RaI2·H2O (Pnma, orthorhombic) by ML-DFT (r2SCAN) -> static relative permittivity 8.9